Rough figures, taken from calculations and perturbed at random

Formula & Case & Theory & Remark & Complex binding energy (neutral pair from neutral constituents, isolated defects minus complex) [eV] \\
\hline
baddeleyite-type hafnium oxide & lithium interstitial paired with a substitutional barium impurity at the hafnium site (Li(i)–Ba(Hf)) & approximate hybrid DFT (HSE06) & the host may rearrange around Ba_Hf(0) & 4.09 \\